Rough figures, taken from calculations and perturbed at random.

Our approximate HSE estimate of the metastable transition level below conduction band (+1/0) for the nitrogen-zinc pair (NO–ZnSn) in tetragonal rutile tin dioxide is 1.15 eV.
For a system consisting of the tin-vacancy pair (SnHf–VHf) in baddeleyite-type hafnium oxide (remark: Sn_Hf–v_Hf(-4) may not be converged; Sn_Hf–v_Hf can rearrange into a lower defect), the approximate HSE metastable transition level below conduction band (-4/-5) is about 1.03 eV.
According to approximate HSE, the metastable transition level below conduction band (+2/+1) for an oxygen interstitial (O_{i}) in monoclinic zirconia (P2_1/c, no. 14) equals 4.3 eV.
The approximate HSE metastable transition level below conduction band (+2/+1) for the zinc-vacancy pair (ZnGa–VAs) in gallium arsenide is 0.3 eV.
Question: For Y on Zr's site next to a vacancy of O in HfZrO4 (Pc, an ordered alloy), what is the metastable transition level below conduction band (-1/-2) in approximate HSE? Answer: about 0.6 eV.
Approximate HSE puts the metastable transition level below conduction band (+1/0) for O vacancy in alpha-SnO (P4/nmm) at about 0.33 eV.
The approximate HSE prediction for the metastable transition level below conduction band (0/-1) of Ge on Al's site next to N on O's site in α-Al2O3 (R-3c) is about 1.31 eV.
With approximate HSE, the metastable transition level below conduction band (+3/+2) for the carbon-iron pair (CN–FeGa) in gallium nitride (remark: C_N–Fe_Ga(+3) has rearranged away from the named sites) is 2.35 eV.
Here the metastable transition level below conduction band (+2/+1) for the lanthanum-nitrogen pair (LaZr–NO) in zircon (ZrSiO4) is given by approximate HSE as 5.71 eV.
If you need the metastable transition level below conduction band (+1/0) for the calcium-chlorine pair (CaZr–ClO) in m-zirconia (remark: the host may rearrange around Ca_Zr–Cl_O(+1)), approximate HSE gives about 3.34 eV.
The table lists the approximate HSE metastable transition level below conduction band (-1/-2) for the vacancy-hydrogen pair (V_{Ti}–H_{i}) in tetragonal strontium titanate (I4/mcm, no. 140) (remark: sensitive to the host's soft mode; the perfect host can distort, which the reference lacks) as 1.8 eV.
Approximate HSE puts the metastable transition level below conduction band (-2/-3) for the barium-indium pair (BaHf–InHf) in baddeleyite-type hafnium oxide at 3.13 eV.
Going by approximate HSE, the metastable transition level below conduction band (-3/-4) for the lanthanum-phosphorus pair (LaHf–PSi) in zircon-type hafnium silicate (remark: La_Hf–P_Si(-4) has rearranged away from the named sites; some electrons of La_Hf–P_Si(-4) may be the host's own; La_Hf–P_Si(-4) may not be converged) should be about 1.03 eV.
The approximate HSE result for the metastable transition level below conduction band (0/-1) of the fluorine-vacancy pair (FO–VO) in sinoite (disilicon dinitride oxide) is about 4.04 eV.
As for the carbon-carbon pair (CAl–CAl) in alpha-alumina (R-3c, no. 167), the metastable transition level below conduction band (-2/-3) with approximate HSE comes out at about 2.07 eV.
The approximate HSE number for the metastable transition level below conduction band (-2/-3) of the indium-tin pair (InHf–SnHf) in monoclinic hafnium oxide (P2_1/c, no. 14) is about 1.20 eV.
Property: metastable transition level below conduction band (+3/+2); system: Be on Ga's site next to S on O's site in β-Ga2O3 (C2/m); approximate HSE value: about 1.76 eV.
